ML estimates for possibly hypothetical materials (not first-principles results)

[ML-r²SCAN] cubic LuPd2In [Fm-3m, #225]: width of the largest phonon bandgap = 3 1/cm
[ML-r²SCAN] orthorhombic Ca7Bi3O2 [Fmm2, #42]: width of the largest phonon bandgap = 14 1/cm
[ML-r2SCAN+U] monoclinic FeSr3O8 [Cm, #8]: width of the largest phonon bandgap = 340 1/cm
[ML-r²SCAN] Ba2CuMoO6 [Fm-3m]: width of the largest phonon bandgap = 66 1/cm
[ML-r²SCAN] rhombohedral Ba5AgP3 [R-3c, #167]: width of the largest phonon bandgap = 24 1/cm
[ML-r2SCAN+rVV10] tetragonal Zn4Cr3Cu2Po12 [I4mm, #107]: width of the largest phonon bandgap = 26 1/cm
[ML-r²SCAN] monoclinic Ti2VC2 [C2/m, #12]: width of the largest phonon bandgap = 112 1/cm
[ML-r²SCAN] Rb2SiO3 [P21/c]: width of the largest phonon bandgap = 177 1/cm
[ML-r²SCAN] Ba5Ge14As2 [P21/c]: width of the largest phonon bandgap = 14 1/cm
[ML-r2SCAN+rVV10] Cu2CdSnTe3Se [P-4m2]: width of the largest phonon bandgap = 7 1/cm
[ML-r²SCAN] orthorhombic SrCr2O4 [Pnma, #62]: width of the largest phonon bandgap = 15 1/cm
[ML-r²SCAN] trigonal MnCo4SiB2 [P3m1, #156]: width of the largest phonon bandgap = 67 1/cm
[ML-r²SCAN] monoclinic ordered Sr0.25Ca1.75NiO3 [P2_1, #4]: width of the largest phonon bandgap = 5 1/cm
[ML-r²SCAN] trigonal RuCuAl3 [P3m1, #156]: width of the largest phonon bandgap = 16 1/cm
[ML-r2SCAN+U] tetragonal BaV7O9 [P4/mmm, #123]: width of the largest phonon bandgap = 19 1/cm
[ML-r²SCAN] monoclinic KLaSiS4 [P2_1, #4]: width of the largest phonon bandgap = 117 1/cm